# Surrogate-model predictions for possibly hypothetical materials

We ran ML-PBEsol on Ba2SrB6Rh6 in Cc and found that its shear modulus is 53 GPa. We ran ML-r2SCAN+rVV10 on Rb3Ga6Si2Ge4 in C2 and found that its shear modulus is 30 GPa.